| Formula | Symmetry | Case | Method | Result |
|---|---|---|---|---|
| CsKHgCl4 | I4mm, No. 107 | - | ML-r2SCAN+rVV10 shifted to the HSE06 gap | refractive index at 589 nm (across c) 1.80 |
| orthorhombic indium(III) tungstate | - | neutral O vacancy, under oxygen-rich conditions | ML-r2SCAN | change of net moment 0.00 μB |
| Zn3Zr3Al2 | P-1, No. 2 | - | ML-r2SCAN | transverse sound speed 3.12 km/s |
| BaCoP2O7 | P21/c, No. 14 | at T = 300 K | ML-r2SCAN+U | isochoric heat capacity 2.04 MJ/(m³ K) |
| HfNbC4 | P6/mmm | - | ML-r2SCAN | estimated band gap with spin-orbit coupling 0.00 eV |
| KLiCuTaS4 | Ama2, No. 40 | - | ML-r2SCAN | strongest infrared line 408 cm-1 |
| Zn2InO2N | Cmc21, No. 36 | - | ML-r2SCAN | mean longitudinal polar phonon 66.7 meV |
| Fr2KGa9 | I-4m2, No. 119 | - | ML-r2SCAN shifted to the HSE06 gap | birefringence at long wavelengths 0.53 |
| Rb2GdYO4 | P2/m, No. 10 | - | ML-r2SCAN shifted to the HSE06 gap | estimated onset above band gap 0.213 eV |
| MgMnAl14 | R-3m | - | ML-r2SCAN | resistivity times mean free path along worst axis 17.9 ×10⁻¹⁶ Ω m² |
| HMg2TcN4 | Pmn21, No. 31 | - | ML-r2SCAN shifted to the HSE06 gap | estimated onset above band gap 0.133 eV |
| Pr3SiBr5 | C2/m, No. 12 | - | ML-r2SCAN+rVV10 shifted to the HSE06 gap | onset of direct absorption at 10 per μm 1.25 eV |